Machine-learning estimates, not calculations

According to ML-HSE06, the Na interstitial as a nearest neighbour of the V_O defect in α-quartz SiO2 (P3221) has a binding energy, neutral complex from neutral partners of 1.35 eV.